Estimated by a model fitted to DFT

compound; functional; remark; work of separation [J/m²]
W(110) (Im3̄m)/FeSi(100) (P2₁3) junction; ML-r2SCAN+rVV10; this method failed a lab check: work of separation; 5.05
RhSi(110) (P2₁3)/TiAl(101) (P4/mmm) junction; ML-r2SCAN+rVV10; -; 3.26
Al(111) on LaInO3(010) (orthorhombic perovskite structure); ML-r2SCAN+rVV10; this method failed a lab check: a work of adhesion's change between two substrates; 2.74
Ir(100) (Fm3̄m)/LaMg(100) (Pm3̄m) junction; ML-r2SCAN+rVV10; -; 4.67
SnS₂(0001) (P3̄m1)/CaTe(100) (Fm3̄m) junction; ML-r2SCAN+rVV10; -; 0.32
TaN(100) (Fm3̄m)/ZnSe(110) (F4̄3m) junction; ML-r2SCAN+rVV10; this method failed a lab check: work of separation; 0.84
Ca₄P₂O(001) (I4/mmm)/PbCl₂(001) (Pnma) junction; ML-r2SCAN+rVV10; -; 0.61
SnO₂(110) (P4₂/mnm)/YPtSb(110) (F4̄3m) junction; ML-r2SCAN+rVV10; -; 2.01
YZn(110) (Pm3̄m)/Ni₃Se₂(011̄2) (R32) junction; ML-r2SCAN+rVV10; -; 2.18
Cs(110) (Im3̄m)/BaZrO₃(100) (Pm3̄m) junction; ML-r2SCAN+rVV10; this method failed a lab check: work of separation; 0.51
P42/mnm CrO2(101) on Im-3m V(110); ML-r2SCAN+rVV10; -; 4.75
SiTe₂(0001) (P3̄m1)/Cu₂GeSe₃(010) (Cc) junction; ML-r2SCAN+rVV10; this method failed a lab check: work of separation; 0.29
I41/amd Mo2N(001) on I4/mmm Rb2HgO2(001); ML-r2SCAN+rVV10; this method failed a lab check: work of separation; 0.36
P-6m2 WC(10-10) on P63/mmc Ti2AlN(10-10); ML-r2SCAN+rVV10; -; 3.09
P4/nmm CaHCl(001) on Pm-3m KMgF3(110); ML-r2SCAN+rVV10; -; 0.59
MnS(100) (Fm3̄m)/Ca₂Nb₂O₇(110) (Fd3̄m) junction; ML-r2SCAN+rVV10; -; 0.86
PrB₆(111) (Pm3̄m)/ScSi(001) (Cmcm) junction; ML-r2SCAN+rVV10; -; 1.78
NbGe₂(0001) (P6₂22)/CuTe(001) (Pmmn) junction; ML-r2SCAN+rVV10; -; 0.89
TiSe(101̄0) (P6₃/mmc)/CuAl₂(110) (I4/mcm) junction; ML-r2SCAN+rVV10; -; 1.14
CaO₂H₂(0001) (P3̄m1)/K₂PdCl₆(111) (Fm3̄m) junction; ML-r2SCAN+rVV10; -; 0.4
MnAl(001) (P4/mmm)/SrMoO₄(101) (I4₁/a) junction; ML-r2SCAN+rVV10; this method failed a lab check: work of separation; 0.73
Cd(0001) (P6₃/mmc)/Si₃N₄(101̄0) (P6₃/m) junction; ML-r2SCAN+rVV10; this method failed a lab check: work of separation; 1.4
KTbS₂(101̄1) (R3̄m)/CaZn₂P₂(101̄1) (P3̄m1) junction; ML-r2SCAN+rVV10; -; 0.67
Fm-3m Al(111) on P63/mmc Tm(10-11); ML-r2SCAN+rVV10; -; 2.6